Surrogate-model predictions

{"formula": "monoclinic HfO2", "case": "one N atom in place of a host O atom adjacent to the Ni_i defect", "xc": "surrogate HSE06", "remark": "shallow levels aren't counted", "ε(+3/+2) − E_V [eV]": 1}
{"formula": "SiC", "sg": "F-43m", "case": "Ti migration by the interstitial mechanism, 3C, charge +1", "xc": "surrogate r2SCAN", "migration barrier [eV]": 2.17}